Machine-learning estimates, not calculations

Crystal	Symmetry	Case	Method	Result
SiC	F-43m	Sc_C + V_C complex in the -2 charge state, 3C	surrogate r2SCAN	activation energy for migration 4.25 eV
wurtzite GaN	-	Zn on interstitial sites carrying total charge 0	ML-predicted r2SCAN	activation energy for migration 0.84 eV
GaAs	-	P on interstitial sites carrying total charge +3, zinc-blende	ML-predicted HSE06	energy barrier for diffusion (excluding formation) 1.39 eV
α-Al2O3	-	P_O–V_O pair in charge state -1	ML-predicted HSE06	migration barrier 4.89 eV
rutile GeO2	-	P interstitial, q = -1	estimated r2SCAN	migration barrier 1.6 eV
Ru	-	As_Ru–V_Ru pair, hcp	ML-predicted r2SCAN	diffusion barrier 1.93 eV
LaAlO3	R-3c	mobile interstitial Cr in charge state +2, rhombohedral	surrogate r2SCAN	migration enthalpy 1.58 eV
Y2O3	Ia-3	B on interstitial sites with charge +3, bixbyite	ML-estimated r2SCAN	long-range migration barrier 2 eV
Cu2O	-	Ru(i) in the 0 charge state, cuprite	estimated r2SCAN	energy barrier for diffusion (excluding formation) 0.76 eV
diamond	-	vacancy-mediated Se_C (V_C partner), q = +1	surrogate HSE06	migration enthalpy 9.2 eV
zinc-blende InP	-	+2 state of the C_P-V_P pair	surrogate r2SCAN	migration energy 2.17 eV
monoclinic HfO2	-	Cd_i in charge state 0	ML-estimated r2SCAN	long-range migration barrier 2.23 eV
zinc-blende ZnSe	-	F_Se–V_Se pair with charge +1	estimated r2SCAN	kinetic barrier to long-range diffusion 2.18 eV
fluorite CaF2	-	interstitial Hf atoms carrying total charge +4	ML-predicted r2SCAN	migration barrier 2.94 eV
CdTe	F-43m	mobile interstitial Sr carrying total charge +2, zinc-blende	surrogate r2SCAN	migration barrier 1.05 eV
TiC	Fm-3m	vacancy-mediated P_Ti (V_Ti partner), rock-salt	ML-r2SCAN	activation energy for migration 4.5 eV